# A fitted model's guesses for known or invented materials

compound  symmetry  system  method  remark  (1+/0) level's depth below the conduction band minimum [eV]
trigonal tin diselenide  P-3m1  F dopant on a Se site  ML-DD-RSH-CAM  further charges may be stable  0.0
trigonal yttrium oxide  P-3m1  La dopant on an Y site  ML-r²SCAN with HSE06 band edges  further charges may be stable  5.2
tetragonal sodium magnesium phosphide (NaMgP)  P4/nmm  Mg interstitial  ML-HSE06  further charges may be stable  0.1
orthorhombic calcium aluminum sulfide (CaAl4S7)  Pmn21  Nd dopant on a Ca site  ML-HSE06  further charges may be stable; 4f levels left out  1.1
triclinic C6H8BaO10S2  P-1  Br dopant on a S site  ML-HSE06  further charges may be stable  2.5
orthorhombic magnesium palladium gold oxide (MgPdAu2O6)  Cmmm  F dopant on an O site  ML-HSE06  further charges may be stable  1.0
tetragonal Sr2TeF2  I4/mmm  F-on-Te antisite defect  ML-r²SCAN with HSE06 band edges  further charges may be stable  0.8
Al3GaSb4  P-43m  Si on Al's site  ML-DD-RSH-CAM  further charges may be stable  0.0
K2GeF6  P-3m1  Sb on Ge's site  ML-r²SCAN with HSE06 band edges  further charges may be stable  3.1
rhombohedral MoSeF6  R-3  vacant F site  ML-r²SCAN with HSE06 band edges  further charges may be stable  1.8
rhombohedral ZnGa4As4S  R3m  Fe dopant on a Zn site  ML-r²SCAN with HSE06 band edges  further charges may be stable  1.4
orthorhombic magnesium orthosilicate  Pnma  P dopant on an O site  ML-r²SCAN with HSE06 band edges  further charges may be stable  4.1